Calculated results with some random noise added

formula, case, theory, migration barrier (along [1 0 0]) [eV]
polar orthorhombic HfO₂, "bromine diffusing interstitially, q=+1", approximate r2SCAN meta-GGA, 0.7